# Machine-learning estimates

ML-r2SCAN+U predicts that BaMo(BO3)2 (P-1, no. 2) (temperature: 300 K) has a four phonon percent of heat carrying phonons scattering of 18.
ML-DFT (r2SCAN) gives ErScO3 (Pnma) a birefringence of 0.06.
ML-r2SCAN+U gives barium nickel oxide (Ba6Ni5O15) (R32, no. 155) a log moment slope with log volume of 0.4.
ML-r2SCAN+rVV10 gives CsAlS2 (Fddd) a vibrational free energy (50 K) of 38 meV/atom.